Surrogate-model predictions

ML-predicted r2SCAN+rVV10 predicts that Pm-3m SrTl(110) on P-3m1 Ni2In3(10-10) has a work of separation of 1.74 J/m².
ML-predicted r2SCAN+rVV10 predicts that a cubic CaF₂ (110)/tetragonal PdS (101) stack has a work of separation of 0.56 J/m².
ML-predicted r2SCAN+rVV10 predicts that a monoclinic HgCdO₂ (010)/orthorhombic RbO (011) stack has a work of separation of 0.45 J/m².
ML-predicted r2SCAN+rVV10 predicts that an orthorhombic Co₂Si (100)/tetragonal PtS (101) stack (remark: this method failed a lab check: work of separation) has a work of separation of 3.11 J/m².
ML-predicted r2SCAN+rVV10 gives Pnnm CuSe2(010) on P6/mmm CoSn(0001) a work of separation of 2.11 J/m².
ML-predicted r2SCAN+rVV10 predicts that P63/mmc Ti3Al(0001) on Fd-3m Ge(110) (remark: this method failed a lab check: work of separation) has a work of separation of 3.08 J/m².
ML-predicted r2SCAN+rVV10 predicts that I-42d AgInSe2(110) on R-3m Bi2Se3(0001) has a work of separation of 0.2 J/m².
ML-predicted r2SCAN+rVV10 predicts that P-3m1 CaCd2P2(0001) on Fm-3m PbS(111) has a work of separation of 0.63 J/m².